Machine-learning estimates for known or invented materials:

At the ML-r²SCAN with HSE06 band edges level, a film of MoSi2 on AlN(10-10) (remark: this method failed a lab check) shows an electron Schottky barrier of 2.31 eV.
According to ML-r²SCAN, Ho2O2Se(105) surface (I4/mmm) (remark: 4f levels left out) has an ionisation energy of 4.52 eV.
At the ML-r²SCAN level, In2V2Sc3Hf5C6 (R-3m) shows an estimated VBM–CBM gap of 0.00 eV.
According to ML-r²SCAN, non-crystalline 36.4Y2O3-57.1SiO2-6.4Al2O3 (mol%) (remark: a learned potential made the glass) has an ε(0) of 11.4.
According to ML-r²SCAN+rVV10 with HSE06 band edges, a substitutional Br impurity at the Se site in GeSeS (P212121) (remark: further charges may be stable) has a charge-state transition level (+/0) referenced to the VBM of 1.64 eV.
According to ML-r²SCAN+rVV10, the interface between Co(0001) and Mg-terminated KMgF3(001) (cubic perovskite type) (remark: this method failed a lab check) has a work of separation W_sep of 0.53 J/m^2.
At the ML-r²SCAN+rVV10 level, the HgF2(110)/GaP(110) interface, coincidence cell 2 (remark: this method failed a lab check) shows a work of separation W_sep of 2.18 J/m^2.
At the ML-r²SCAN level, non-crystalline 68.8ZnO-21.2In2O3-3.8Ga2O3-6.2SnO2 (mol%) (remark: a learned potential made the glass) shows an ε(0) of 14.3.
At the ML-HSE06 level, Mg6AsPN2 (Pmn21) shows a high-frequency relative permittivity of 7.27.
At the ML-r²SCAN level, AlBiBa2Te5(210) surface (Pnma) shows a surface energy γ of 0.29 J/m^2.
At the ML model of a learned potential level, non-crystalline Ge38S29Sb33 shows a ρ of 4.70 g/cm^3.
According to ML-r²SCAN, non-crystalline 32.5Bi2O3-45ZrO2-22.5TiO2 (mol%) (remark: a learned potential made the glass) has an ε(0) of 26.1.
At the ML-r²SCAN+rVV10 level, non-crystalline Sb6Se79S15 (remark: a learned potential made the glass) shows a formation energy per atom of 0.07 eV atom⁻¹.
At the ML-r²SCAN level, Zr4I2PYb2 (P4/m) shows an estimated VBM–CBM gap of 0.00 eV.
At the ML-r²SCAN with HSE06's shift level, non-crystalline Ge36Nb50Se14 (remark: a learned potential made the glass; this method failed a lab check) shows an estimated Tauc band gap of 2.44 eV.
According to ML-r²SCAN+rVV10, P63/m Si3N4(10-10) on P-4m2 HgCdTe2(100) [zincblende (110)] (remark: this method failed a lab check) has a work of separation W_sep of 1.03 J/m^2.